Ga2AlO4 in C2/m
functional: ML-r2SCAN
energy of formation: -2.39 eV/atom

amorphous As18Ge21S61
functional: ML-r2SCAN+D3
remark: a learned potential made the glass
predicted gap without tail states: 2.24 eV

Sn11Se4(131) in C2/m
functional: an ML model of the study of adsorption in HSE06+D4 (starting from r2SCAN's structures)
adsorption energy of H by HSE06+D4: 0.03 eV

face-centered cubic Au(100)/cubic AgBr(100) Schottky contact
functional: ML-r2SCAN+rVV10 with HSE06 band edges
remark: this method failed a lab check
electron barrier: 1.17 eV

film of HfGa3 on Si(110), with As segregated at the interface
functional: ML-r2SCAN
interface energy: 0.91 J/m²

Y2SiO4Se in Pbcm, neutral O monovacancy (V_O), O-rich
functional: ML-r2SCAN
defect formation energy: 6.08 eV

MgxZn1−xO (x = 0.25)/AlxGa1−xN (x = 0.5625) interface on GaN(0001)
functional: ML-HSE06 + SOC
remark: this method failed a lab check
hole barrier from the first layer into the second: 0.24 eV

NaTaO3/CaTiO3 on SrSnO3(001)
functional: an ML model of a dielectric-dependent hybrid + SOC
remark: this method failed a lab check
hole barrier from the first layer into the second: -0.19 eV